The (101̄) surface plane of monoclinic Mg₂Cu(OH)₆ (P2₁/c) (from the bulk band edges) was studied in ML-r²SCAN, where its ionization energy equals 4.7 eV.
A neutral P monovacancy (V$_\text{P}$) in MgPd$_5$P (P4/mmm) (P-rich) was studied in ML-r²SCAN, where its defect formation energy equals 3.8 eV.
ZrCrInSiAg$_2$S$_8$ (C2/m) (temperature: 300) was studied in ML-r2SCAN+rVV10, where its mean lattice thermal conductivity with one isotope of each element at 300 K by the Boltzmann equation in r2SCAN equals 1.0 W/(m K).
Within ML-r²SCAN, Sc$_4$Zr$_5$ (P-6m2) is found to have a predicted band gap of 0.0 eV.
Within ML-r²SCAN, Ca$_9$La$_3$Sn$_5$Ge$_{15}$ (P-62m) is found to have a mean linear thermal expansion at 300 K of 16 ppm/K.
TiCu$_2$As$_2$(10-12) surface (P-3m1) was studied in ML-r²SCAN, where its work function equals 4.7 eV.
Within ML-r2SCAN+rVV10, K2HgIn2I6 (P-1) is found to have a shear modulus of 4.4 GPa.
Within ML-r²SCAN, K$_3$BiS$_3$ (P2$_1$/c) is found to have a shear modulus of 8 GPa.
Within ML-r²SCAN, YMg$_3$Zr$_4$ (P4mm) is found to have a plasma frequency of 2.7 eV.
Within ML-r2SCAN+rVV10, the (0001) surface of Mg3As2Te (P-6m2) is found to have a surface energy of 0.6 J/m2.
Ca and Zr on each other's sites in Ca7Zr(BO3)6 (R-3) (charge: 0) was studied in ML-r²SCAN, where its energy to exchange two nearby atoms equals 1.1 eV.
the Ti(0001)/single-layer SnS junction was studied in ML-r2SCAN+rVV10 with HSE06 band edges (remark: this method failed a lab check), where its electron barrier equals 1.1 eV.